Calculated results with some random noise added

Calculations on a complex of a substitutional sulfur impurity at the oxygen site and an interstitial lithium atom in m-HfO₂ with approximate hybrid DFT (HSE06) (remark: S_O–Li_i(+7) may not be converged; the host may rearrange around S_O–Li_i(+7); the host may rearrange around S_O(+6); S_O(+6) may not be converged; a level of S_O–Li_i may be missing) yield a binding energy (positive if they attract) (S_O(+6) + Li_i(+1) → S_O–Li_i(+7)) of -1.26 eV.